Rough figures, taken from calculations and perturbed at random.

When the interface of Si on Si0.75Ge0.25(001) (remark: the alloy is an ordered stand-in) is treated with approximate DFT-r2SCAN, the conduction band offset (Si relative to Si₀.₇₅Ge₀.₂₅) is -0.12 eV.
If approximate HSE06 with spin–orbit coupling is used for InP/InAs0.6875P0.3125 on InP(001), the resulting valence band offset (first layer relative to the second layer) is about -0.50 eV.
In this work, the metastable (0/1-) thermodynamic transition level below the conduction band edge for an O–H defect pair (O_C–Hᵢ) in 4H-carborundum at the approximate DFT-HSE06 level is about 0.57 eV.
For vacancy-assisted diffusion of substitutional Pd on Au sites in cubic gold (Fm-3m, fcc), the solute–vacancy binding energy Eb (Eb > 0 for attraction) expected from approximate DFT-r2SCAN is 0.0 eV.
If approximate DFT-r2SCAN is used for crystalline Mo3TaN4 on amorphous Al2O3 with 4.5 O/nm² between them (remark: a learned potential made the glass), the resulting unrelaxed Wad is 2.56 J m-2.
[approximate r2SCAN with HSE06 band edges] The p-type Schottky barrier height for CoSi₂ deposited on Ge(111) is -0.34 eV.
Note on a Pt–Na defect pair (Pt_Si–Naᵢ) in diamond cubic elemental silicon: (2+/1+) thermodynamic transition level above the valence band edge with approximate DFT-r2SCAN is about -0.4 eV.
Next is interstitial C diffusion in cubic scandium(III) oxide (Ia-3, bixbyite, charge state -2), where approximate DFT-r2SCAN puts the 3D migration energy barrier Em at 1.40 eV.
Result for vacancy-assisted diffusion of substitutional Al on Hf sites in orthorhombic hafnium dioxide (Pca2₁, polar orthorhombic, charge state -5) (remark: The guest and the vacancy have formal charges of one sign, so they may repel, and be kept together only by the definition), approximate DFT-r2SCAN level, activation barrier for 3D migration (upper bound): about 3.6 eV.
Modelling the P-for-Si substitution on the amorphous side of the Ti₀.₅₀(Si,Ge)0.50/Si₀.₅Ge₀.₅ junction (sample 6, site 9, local environment: 4 Ti, 1 Ge, 1 Si) with approximate r2SCAN (VASP, relaxed, force limit: 0.01), one finds that the electron SBH shift is about 0.06 eV.
Note that the approximate DFT-r2SCAN E_bind for (Cl_C–Sc_Si)²⁻ formed from Cl_C¹⁻ + Sc_Si¹⁻ (> 0 is attractive) for Cl on C's site next to Sc on Si's site in 4H-SiC (P63mc) is 0.41 eV.
The approximate DFT-r2SCAN maximum E_saddle among steps that move the dopant for vacancy-assisted diffusion of substitutional Be on Ca sites in cubic calcium difluoride (Fm-3m, fluorite-type, charge state -2) is 0.91 eV.
For Ag migration by the interstitial mechanism in LiTaO3 (R3c, rhombohedral, charge +1), the 3D migration energy barrier Em expected from approximate DFT-r2SCAN is about 1.94 eV.
As for B in place of Ge or Si at the interface of Si0.5Ge0.5 on Si(001) (1.69×10¹⁴ per cm²) (remark: the alloy is an ordered stand-in), the interfacial segregation energy relative to bulk Si₀.₅Ge₀.₅ with approximate DFT-r2SCAN comes out at about 0.1 eV.
Approximate DFT-r2SCAN predicts the maximum E_saddle among steps that move the dopant for Ru migration by the vacancy mechanism in Ni (Fm-3m, fcc, on Ni's site, paired with a vacancy of Ni) to be 1.5 eV.
In approximate r2SCAN+rVV10 with HSE06 band edges, the p-type Schottky barrier height associated with cubic CdS(110) covered by ZrH₂(112) (remark: this method failed a lab check: a barrier's change between two metals on one substrate) is 2.14 eV.
Checked the approximate DFT-HSE06 E_bind for Fermi energy at the valence band edge (> 0 is attractive) for an Au–Ga defect pair (Au_Si–Ga_Si) in c-elemental silicon and got about 1.61 eV.
Using approximate DFT-HSE06, we find that the Em in the (0 0 1) plane for interstitial Ru diffusion in hexagonal gallium mononitride (P6₃mc, wurtzite, charge state +2) (remark: At the highest saddle the closed shell isn't the lowest electronic state; If the spin changes on the way, to 2 unpaired electrons, the barrier in r2SCAN could be as low as 2.25 eV; If the spin changes on the way, to 2 unpaired electrons, the barrier in HSE06 could be as low as 2.46 eV) is about 2.52 eV.
